Estimates, from a fitted model

# ML-estimated thermal conductivity [W/(m K)]; ML-estimated heat of formation [eV per atom]; ML-estimated characteristic Debye temperature [K]; ML-estimated nanoindentation hardness [GPa]; ML-estimated bulk modulus [GPa]
Cu3GeP7 4.22 -0.17 420 7.8 85
SrLa2Ti2SeO10 1.30 -3.10 410 5.3 104
MnTe3P 3.39 -0.26 160 1.58 28.4
EuBi2Se4Br 0.64 -0.94 160 1.08 40.0
CoBiSeO (P4/nmm) 2.70 -0.73 210 2.56 73
Sb3S 1.09 -0.14 200 1.14 41.2
Nb3S4Cl 3.81 -1.31 310 4.86 74
Ag2P8Au7I6 0.83 -0.12 150 1.70 37.4